Surrogate-model predictions

Q: What does ML-predicted HSE06 give for the Fe_Zr-Na_Zr pair in zircon-type ZrSiO4?
A: The pair binding energy at total charge 0 is 0.76 eV.

Task: estimate the ML-estimated HSE06 result for a single Fe atom replacing Sn and a vacant Sn site on neighbouring sites in rutile SnO2.
Answer: defect-pair binding energy for Fe_Sn(+1) + v_Sn(0) → Fe_Sn–v_Sn(+1) 1.03 eV

Task: estimate the ML-predicted HSE06 result for the Sc_Ga-Sn_Ga complex in zinc-blende GaP.
Answer: E_B (neutral) 0.01 eV

Task: estimate the estimated HSE06 result for the K interstitial paired with H at an interstitial site at nearest-neighbour distance in monoclinic ZrO2.
Answer: binding energy of the pair in charge state 0 0.5 eV

Q: What does ML-predicted HSE06 give for Ti on Si's site next to Zr on Si's site in sinoite (Si2N2O) (remark: shallow levels aren't counted)?
A: The location of ε(+1/0) above the valence band edge is 0.04 eV.

Q: What does estimated HSE06 give for migration of interstitial Ti in ZnO in P63mc (wurtzite, charge +2)?
A: The energy barrier for diffusion (excluding formation) is 1.17 eV.

Task: estimate the estimated r2SCAN result for O substituting Pt and migrating via a Pt vacancy in fcc Pt.
Answer: migration barrier 0.66 eV

Task: estimate the ML-HSE06 result for one H atom in an interstitial position in the first coordination shell of the As-on-Hf substitution in HfZrO4 in Pc (an ordered alloy) (remark: shallow levels aren't counted).
Answer: +2/0 level, VBM-referenced 3.17 eV

Q: What does estimated HSE06 give for sulfur in place of one oxygen atom beside an aluminum atom occupying a gallium site in crystalline InGaZnO4, with Ga and Zn ordered in rows?
A: The complex binding energy, Al_Ga(0) + S_O(0) → Al_Ga–S_O(0) is -0.09 eV.

Q: What does estimated r2SCAN give for interstitial S atoms with charge +2 in wurtzite BeO?
A: The diffusion barrier is 2.05 eV.

Q: What does estimated HSE06 give for substitutional Ti on the La site paired with one Sn atom in place of a host Al atom at nearest-neighbour distance in rhombohedral LaAlO3 (remark: shallow levels aren't counted)?
A: The energy of the +2/+1 transition above the valence band top is 3.03 eV.

Q: What does estimated HSE06 give for the Sr_Hf-Be_i pair in ferroelectric orthorhombic HfO2 (remark: shallow levels aren't counted)?
A: The ε(+2/0) referenced to the valence band edge is 0.83 eV.

Task: estimate the ML-estimated HSE06 result for a nearest-neighbor pair of Fe replacing a Si atom and a Br_Si substitution in 4H-SiC (remark: shallow levels aren't counted).
Answer: +1/0 level, VBM-referenced 1.4 eV

Task: estimate the ML-estimated HSE06 result for the Se_O-Si_La pair in A-La2O3.
Answer: fixed-charge binding energy (q = +5) 1.31 eV

Q: What does ML-HSE06 give for substitutional Fe on the Ce sublattice paired with Sc substituting for Ce in fluorite CeO2?
A: The energy lowering upon pairing, Fe_Ce(+1) + Sc_Ce(-1) → Fe_Ce–Sc_Ce(0) is 0.42 eV.

Q: What does surrogate HSE06 give for Y occupying one Ga site paired with Cd at a site normally held by Ga at nearest-neighbour distance in wurtzite GaN?
A: The defect-pair binding energy for Cd_Ga(-1) + Y_Ga(0) → Cd_Ga–Y_Ga(-1) is 0.01 eV.